These calculated values have been blurred a little, so none is exact

approximate HSE06 predicts that interstitial H next to interstitial H in polar orthorhombic HfO2 has a binding energy for E_F pinned at the conduction band's bottom of 0.41 eV.
approximate HSE06 predicts that the C_S-H_i complex in 2H-WS2 (P63/mmc) has a pair binding energy (C_S(-1) + H_i(0) → C_S–H_i(-1)) of 3.66 eV.
approximate HSE06 predicts that one Y atom in place of a host Hf atom directly beside one B atom in place of a host Si atom in HfSiO4 (I41/amd) has a pair binding energy (B_Si(+1) + Y_Hf(-1) → B_Si–Y_Hf(0)) of 0.87 eV.
approximate r2SCAN gives Co atom at an interstitial site in the 0 charge state in C (diamond-cubic, unpaired electrons: 1) a hopping barrier for long-range diffusion (in all three dimensions) of 0.49 eV.
approximate HSE06 predicts that the 1NN complex of H at an interstitial site with the O_i defect in corundum (Al2O3) (remark: the host may rearrange around H_i–O_i(-3)) has a binding energy (positive if they attract) (Fermi level at the conduction band's bottom) of -0.56 eV.
approximate HSE06 predicts that the C_i-O_i pair in 4H-SiC has an energy of the -1/-2 transition above the valence band top of 2.4 eV.
approximate HSE06 gives an interstitial N atom with Ge on the Al sublattice as its nearest neighbour in wurtzite AlN a binding energy (positive if they attract) (Ge_Al(+1) + N_i(0) → Ge_Al–N_i(+1)) of 0.07 eV.
approximate HSE06 gives the first-neighbour pair formed by one Cu atom in an interstitial position and a single C atom replacing Si in alpha-quartz SiO2 (remark: the host may rearrange around C_Si–Cu_i(-1); C_Si–Cu_i can rearrange into a lower defect) a transition level above valence band (0/-1) of 5 eV.
approximate r2SCAN gives Ni in interstitial configuration in the 0 charge state in GaAs (F-43m) (zinc-blende) a migration barrier (in all three dimensions) of 0.19 eV.
approximate HSE06 predicts that a complex of interstitial oxygen and interstitial oxygen in bixbyite In2O3 (Ia-3) has an energy gain upon O_i(+1) + O_i(+1) → O_i–O_i(+2) of -0.14 eV.
approximate HSE06 predicts that W on Hf's site next to a vacancy of O in HfZrO4 (Pc) (an ordered alloy) has an association energy for W_Hf(0) + v_O(0) → W_Hf–v_O(0) of 0.74 eV.
approximate HSE06 gives N on O's site next to Zn on Ga's site in β-Ga2O3 a binding energy associated with N_O(+4) + Zn_Ga(-1) → N_O–Zn_Ga(+3) of 1.65 eV.